## Ba$_{5}$CaS$_{6}$ [C2/m]
ML-r²SCAN+rVV10 and r²SCAN results
mean longitudinal polar phonon: 33.0 meV

## Y$_{3}$Ni$_{8}$Al [R3m]
ML-DFT (r2SCAN) results
width of hyperbolic range: 0.000 eV

## La$_{5}$V [Cmmm]
ML-DFT (r2SCAN) results
spin polarisation at Fermi level: 2 %

## Ca3AlP3 [P63/m], Cd on Al's site
ML-r²SCAN, against HSE06's band edges results
defect's deepest level, from the nearer band edge: 0.426 eV

## CaZnTe2 [Pmn21], at 300 K
ML-r²SCAN+rVV10 results
frequency below which heat is carried (90%): 86 cm-1

## Ti$_{2}$AuPtCu$_{2}$Al$_{2}$ [R3]
ML-DFT (r2SCAN) results
interband ε2 (1.25 eV): 34.0

## hexagonal Re (10-10) on top of fcc Cu (111), fit 4
ML-r²SCAN+rVV10 results
shortest distance across: 2.47 Å

## Ra$_{3}$SnCl$_{8}$ [I4/mmm]
ML-r²SCAN+rVV10 results
hole mass (along c): 6.7 m_e